Surrogate-model predictions (not first-principles results)

- ScPdPtGe2 in P63mc: ML-r2SCAN interband ε2 (0.5 eV) 48
- hexagonal ReNbGaC in P6₃mc: ML-r2SCAN interband ε2 (0.5 eV) 38.4
- cubic Ho₉Nb₂V₂Mo₉C₅ in Fd3̄m: ML-r2SCAN interband ε2 (0.5 eV) 76
- monoclinic WRu₂Pt₄ in C2/m: ML-r2SCAN interband ε2 (0.5 eV) 177
- orthorhombic Sr₂Nb₇Zn₃Ge₂ in Fmmm: ML-r2SCAN interband ε2 (0.5 eV) 60
- cubic YTe in Fm3̄m: ML-r2SCAN+rVV10 interband ε2 (0.5 eV) 4.8
- monoclinic Sr₂PdGe₂ in C2/m: ML-r2SCAN interband ε2 (0.5 eV) 25.0
- Y4MgAg3 in Im-3m: ML-r2SCAN interband ε2 (0.5 eV) 71
- orthorhombic Hf₂IrAg₄Si₄ in Immm: ML-r2SCAN interband ε2 (0.5 eV) 39.0
- orthorhombic Co₁₄NiPt in Amm2: ML-r2SCAN interband ε2 (0.5 eV) 84
- tetragonal Li₆ZnGe in I4/mmm: ML-r2SCAN interband ε2 (0.5 eV) 41.2
- orthorhombic Ti₈Al₂In₃Pd₉ in Pnna: ML-r2SCAN interband ε2 (0.5 eV) 68